Learned estimates of DFT results

## K2AgAlO3 (C2)
ML-r2SCAN with spin–orbit coupling results
SOC-induced conduction-band spin splitting: 0.0 meV